formula, space group, method, estimated onset above band gap [eV]
trigonal AgVI3, P31, ML-r2SCAN+U+rVV10 shifted to the HSE06 gap, 0.12
cubic ordered Ga0.75Al0.25P, P-43m, ML-r2SCAN shifted to the HSE06 gap, 0.52
orthorhombic CsK2Li3Cd3S6, Cmme, ML-r2SCAN+rVV10 shifted to the HSE06 gap, 0.09
monoclinic SrPb2MnBr8, P2/m, ML-r2SCAN+U+rVV10 shifted to the HSE06 gap, 0.29
cubic Sr6HfS8, Fm-3m, ML-r2SCAN shifted to the HSE06 gap, 0.13
triclinic C5H14Cl2N2O3Pt, P-1, ML-r2SCAN+rVV10 shifted to the HSE06 gap, 0.19
tetragonal K2MgSbI, P4/nmm, ML-r2SCAN shifted to the HSE06 gap + SOC, 0.27
triclinic Co20H20N2O8Zn, P-1, ML-r2SCAN+rVV10 shifted to the HSE06 gap, 0.19
NiMnF4, Cm, ML-r2SCAN+U shifted to the HSE06 gap, 0.24
monoclinic Be5O5H, Cm, ML-r2SCAN shifted to the HSE06 gap, 0.42
monoclinic Na4AgTeO6, C2/c, ML-r2SCAN shifted to the HSE06 gap, 0.05
triclinic Sc5CoFe4O15, P1, ML-r2SCAN+U shifted to the HSE06 gap, 0.10
KIBr4, C2/c, ML-r2SCAN+rVV10 shifted to the HSE06 gap, 0.09
rhombohedral Te16H10Br2OS, R3m, ML-r2SCAN+rVV10 shifted to the HSE06 gap, 0.14
orthorhombic Sc2Pb3Se6S9, Pmmn, ML-r2SCAN shifted to the HSE06 gap, 0.38
rhombohedral CsAsTe2, R-3m, ML-r2SCAN+rVV10 shifted to the HSE06 gap, 0.43
monoclinic Zn2PoBi2SeI2, P21, ML-r2SCAN+rVV10 shifted to the HSE06 gap, 0.21
monoclinic Gd2CaCl8, C2/m, ML-r2SCAN+rVV10 shifted to the HSE06 gap, 0.20
monoclinic BaHfBr6, C2/m, ML-r2SCAN+rVV10 shifted to the HSE06 gap, 0.21
orthorhombic Sb2Te2Se, Pnma, ML-r2SCAN+rVV10 shifted to the HSE06 gap, 0.13
orthorhombic BaBi2Ru4O10, Pnma, ML-r2SCAN+U shifted to the HSE06 gap, 0.08
monoclinic SiPO4, P21/c, ML-r2SCAN shifted to the HSE06 gap, 0.35
monoclinic Li4InSbO6, C2, ML-r2SCAN+U shifted to the HSE06 gap, 0.38
tetragonal Rb2ZnH4, I4/mmm, ML-r2SCAN shifted to the HSE06 gap + SOC, 0.42
LiAsH2Se4, P1, ML-r2SCAN shifted to the HSE06 gap, 0.26
hexagonal Eu3Fe4Te4O22, P63cm, ML-r2SCAN+U shifted to the HSE06 gap, 0.07
monoclinic K2Ag2UTe4, C2/m, ML-r2SCAN+rVV10 shifted to the HSE06 gap, 0.37
ZnBeSe2, Pna21, ML-r2SCAN shifted to the HSE06 gap, 0.08
RbIClF, R3m, ML-r2SCAN+rVV10 shifted to the HSE06 gap, 0.92
monoclinic Hf3InH7O11F4, C2/c, ML-r2SCAN+rVV10 shifted to the HSE06 gap, 0.30
monoclinic Y4Fe2W3O20, Pc, ML-r2SCAN+U shifted to the HSE06 gap, 0.07
Na3La15Se16S8, I-4, ML-r2SCAN+rVV10 shifted to the HSE06 gap, 0.46